Rough figures, taken from calculations and perturbed at random.

Here the lowest energy found at a separation of 3.56 Å relative to the nearest-neighbor pair (charge state +1) for the Ge_C-N_C associate in carbon (Fd-3m) is given by approximate r2SCAN as 1.26 eV.
With exchange and correlation described by approximate HSE06, the complex binding energy (positive = bound) for neutral defects for the S_Si-C_i associate in silicon (remark: S_Si–C_i(0) can rearrange into a lower defect; S_Si–C_i(0) has rearranged away from the named sites; S_Si–C_i can rearrange into a lower defect) is about 2.39 eV.
With the approximate r2SCAN+rVV10 with HSE06 band edges functional, the conduction band offset E_c(BaMg2As2) − E_c(SnSe) for the trigonal BaMg2As2(10-11)/SnSe(100) [Pnma] interface works out to about 0.65 eV.
Approximate r2SCAN grain boundary segregation free energy for Zr in W at 650 K: about -0.68 eV.
Note on the B_Si-Ge_Si associate in 4H-silicon carbide (remark: at or just beyond a band edge in HSE06): trap level E_t − E_v (1+/0) with approximate HSE06 is -0.34 eV.
Estimated site energy w.r.t. the main interface site (substituting for Al, 1st In0.5Al0.5As atomic layer) for cadmium incorporated on aluminum, gallium or indium sites at the interface between In0.5Al0.5As and the In0.5Ga0.5As(001) substrate (2D concentration of 1.44×10¹⁴ atoms per cm²) (approximate r2SCAN): about 0.07 eV.
The valence band offset E_v(AlInP2) − E_v(CaMg2Sb2) obtained with approximate r2SCAN+rVV10 with HSE06 band edges for the tetragonal AlInP2(100) [zincblende (110)]/trigonal CaMg2Sb2(0001) interface is about -1.58 eV.
Approximate r2SCAN (Ansatz, on VASP's structure, k points: 4) puts the electron barrier height shift for S in a void of the film (site 1, with 1 Ti, 3 Ge and 2 Si as neighbours) at a contact of amorphous Ti0.50(Si,Ge)0.50 on Si0.5Ge0.5, sample 3 at 0.14 eV.
Result for the 2D heterostructure PbI2/ZrS2, approximate r2SCAN+rVV10 with HSE06 band edges level, conduction band offset E_c(PbI2) − E_c(ZrS2): 0.1 eV.
Our approximate r2SCAN+rVV10 with HSE06 band edges estimate of the conduction band offset E_c(GaS) − E_c(CsN3) for P63/mmc GaS(0001) on I4/mcm CsN3(112) is -3.32 eV.
Using approximate r2SCAN, we find that the band offset shift (In0.5Al0.5As − InP) for substitutional N on the As or P site at the In0.5Al0.5As/InP(001) heterointerface (2D concentration of 0.72×10¹⁴ atoms per cm²) is 0.00 eV.
What does approximate HSE06 give for the complex binding energy (positive = bound) for E_F at the CBM of Al on Si's site next to N on C's site in 4H-SiC (P63mc)? about 0.80 eV.
In the case of cubic YbHg(111) deposited on hexagonal V2AlC(0001), the ideal work of separation from approximate r2SCAN+rVV10 is 3.1 J m⁻².
For the rigid work of separation for the Fe(100)/1L WSi2N4 contact, the approximate r2SCAN+rVV10 value is about 0.2 J m⁻².
The approximate HSE06 with spin–orbit coupling data give the energy of segregation from the bulk for P for Si in plane 4 (site 3, with 4 Si as neighbours) at a contact of amorphous Co0.50Si0.50 on Si, sample 2 as -0.70 eV.
Approximate HSE06 predicts the trap level E_t − E_v (1+/0) for the B_Ga-Sc_Ga associate in gallium nitride to be 0.3 eV.
Based on approximate LDA (Quantum ESPRESSO, on a learned potential's structure, mesh ang: 32), the average segregation energy per defect for the Ru (10-11) GB + S interstitial (site #2) is estimated at about -1.71 eV.
